{"formula": "LiZr2Ga11Cu14Ir", "sg": "P63/mmc", "xc": "ML-r²SCAN", "ρλ figure of merit along the worst transport axis [×10⁻¹⁶ Ω m²]": 24.8}
{"formula": "YZrAs₂", "sg": "R-3m", "xc": "ML-r²SCAN", "ρλ figure of merit along the worst transport axis [×10⁻¹⁶ Ω m²]": 16.7}
{"formula": "Ti2Ru5SnSi2", "sg": "P4/mbm", "xc": "ML-r²SCAN", "ρλ figure of merit along the worst transport axis [×10⁻¹⁶ Ω m²]": 132}
{"formula": "ZnMoB", "sg": "Cmmm", "xc": "ML-r²SCAN", "ρλ figure of merit along the worst transport axis [×10⁻¹⁶ Ω m²]": 37.8}
{"formula": "Ba₂InSnTe₅", "sg": "Cmc2₁", "xc": "ML-r²SCAN+rVV10", "ρλ figure of merit along the worst transport axis [×10⁻¹⁶ Ω m²]": 302}
{"formula": "Ti₃CuPd₃Ge₂", "sg": "P-62m", "xc": "ML-r²SCAN", "ρλ figure of merit along the worst transport axis [×10⁻¹⁶ Ω m²]": 36.5}
{"formula": "Tm2Pd2GeSi", "sg": "Pmmn", "xc": "ML-r²SCAN", "ρλ figure of merit along the worst transport axis [×10⁻¹⁶ Ω m²]": 42.3}
{"formula": "La₃Zn₄", "sg": "R-3", "xc": "ML-r²SCAN", "ρλ figure of merit along the worst transport axis [×10⁻¹⁶ Ω m²]": 28.5}
{"formula": "MgAg₇Zn₄", "sg": "P-1", "xc": "ML-r²SCAN", "ρλ figure of merit along the worst transport axis [×10⁻¹⁶ Ω m²]": 12.3}
{"formula": "Hf4Sc8Ge15", "sg": "C2", "xc": "ML-r²SCAN", "ρλ figure of merit along the worst transport axis [×10⁻¹⁶ Ω m²]": 47.2}
{"formula": "BaNi₄Os₂O₁₂", "sg": "P2/m", "xc": "ML-r²SCAN+U", "ρλ figure of merit along the worst transport axis [×10⁻¹⁶ Ω m²]": 389}
{"formula": "La3Sc9Pd4Ru4", "sg": "P-3m1", "xc": "ML-r²SCAN", "ρλ figure of merit along the worst transport axis [×10⁻¹⁶ Ω m²]": 33.8}
{"formula": "Y4RhAl", "sg": "P21/m", "xc": "ML-r²SCAN", "ρλ figure of merit along the worst transport axis [×10⁻¹⁶ Ω m²]": 40.3}
{"formula": "MgCoPd₂", "sg": "Cmmm", "xc": "ML-r²SCAN", "ρλ figure of merit along the worst transport axis [×10⁻¹⁶ Ω m²]": 14.9}
{"formula": "ScIr₂Ag₂", "sg": "P2₁/m", "xc": "ML-r²SCAN", "ρλ figure of merit along the worst transport axis [×10⁻¹⁶ Ω m²]": 30.0}
{"formula": "Mn₂Pd₈Ag", "sg": "C2/m", "xc": "ML-r²SCAN", "ρλ figure of merit along the worst transport axis [×10⁻¹⁶ Ω m²]": 21.7}
{"formula": "La₂Pd₄AuIn₃", "sg": "P-4m2", "xc": "ML-r²SCAN", "ρλ figure of merit along the worst transport axis [×10⁻¹⁶ Ω m²]": 27.2}
{"formula": "Zr₈MnGa₂", "sg": "Immm", "xc": "ML-r²SCAN", "ρλ figure of merit along the worst transport axis [×10⁻¹⁶ Ω m²]": 34.5}
{"formula": "SAuGe2", "sg": "Cmcm", "xc": "ML-r²SCAN", "ρλ figure of merit along the worst transport axis [×10⁻¹⁶ Ω m²]": 53}
{"formula": "Ba₂Ca₃Si₄", "sg": "P2₁/c", "xc": "ML-r²SCAN", "ρλ figure of merit along the worst transport axis [×10⁻¹⁶ Ω m²]": 81}
{"formula": "AuHfSe₅", "sg": "Cmcm", "xc": "ML-r²SCAN+rVV10", "ρλ figure of merit along the worst transport axis [×10⁻¹⁶ Ω m²]": 483}
{"formula": "La₆AgAs₂Se₃", "sg": "C2/m", "xc": "ML-r²SCAN+rVV10", "ρλ figure of merit along the worst transport axis [×10⁻¹⁶ Ω m²]": 46.7}
{"formula": "SrSnZn₂", "sg": "Cmcm", "xc": "ML-r²SCAN", "ρλ figure of merit along the worst transport axis [×10⁻¹⁶ Ω m²]": 41.8}
{"formula": "TiSbO₄", "sg": "Cmmm", "xc": "ML-r²SCAN", "ρλ figure of merit along the worst transport axis [×10⁻¹⁶ Ω m²]": 55}